Machine-learning estimates, not calculations

formula & space group & system & method & remark & result \\
\hline
monoclinic HfO2 & P21/c & Fe_Hf-Li_i pair & surrogate HSE06 & shallow levels aren't counted & ε(+2/+1) − E_V 0.39 eV \\
4H-SiC & P63mc & As_C substitution next to a Cu atom at an interstitial site & ML-HSE06 & shallow levels aren't counted & ε(+2/0) − E_V 2.14 eV \\
diamond cubic Si & Fd-3m & first-neighbour pair formed by interstitial Cu and one N atom in an interstitial position & ML-HSE06 & shallow levels aren't counted & transition level below conduction band (+2/+1) 1.13 eV \\